# Properties predicted by machine learning for known or invented materials (not simulated directly)

ML-r²SCAN run on PtCaSi3 (#107), (1 1 2) slab finished: surface energy = 1.03 J/m2
ML-r²SCAN+rVV10 with HSE06 band edges run on Cd4Te3Se (#215), Pb dopant on a Cd site (Pb_Cd), in the growth regime where the defect forms most readily (remark: further charges may be stable) finished: formation energy with Fermi level in mid gap = 0.65 eV
ML-r²SCAN run on CuNbP (#62) finished: phonon-limited resistivity at 300 K = 41.4 μΩ cm
ML-r²SCAN with HSE06 band edges run on Zr3GeO8 (#121), Ni dopant on a Zr site (Ni_Zr), in the growth regime where the defect forms most readily (remark: further charges may be stable) finished: formation energy with Fermi level in mid gap = 0.66 eV
ML-r²SCAN run on Mn4Pt4Eu (#142) finished: energy of formation = -0.73 eV/atom
ML-HSE06 run on BiYCa8B6O20 (#139) finished: predicted band gap = 4.54 eV
ML-r²SCAN run on IrSn2 (P63/m), (0001) surface finished: surface energy = 0.88 J/m2
ML-r²SCAN+rVV10 run on amorphous In57Ag28Si15 oxide (remark: a learned potential made the glass) finished: Young's modulus = 86 GPa
ML-BEEF-vdW, on RPBE's structures run on CuAu3Te4 (C2/m), (40-1) surface finished: adsorption energy of HCOO by BEEF-vdW = -0.34 eV
ML-r²SCAN run on Ag2PdSr5 (#15) finished: predicted band gap = 0.00 eV
ML-HSE06+SOC run on interface of In0.3125Ga0.6875P0.125Sb0.875 with Al0.75Ga0.25As0.875Sb0.125, pseudomorphic on Al0.125Ga0.875Sb(001) (remark: this method failed a lab check) finished: hole barrier from the first layer into the second = 0.52 eV
ML-HSE06+SOC run on interface of Si0.3125Ge0.6875 with GaP0.3125Sb0.6875, pseudomorphic on Si0.5Ge0.5(001) (remark: this method failed a lab check) finished: hole barrier from the first layer into the second = -0.46 eV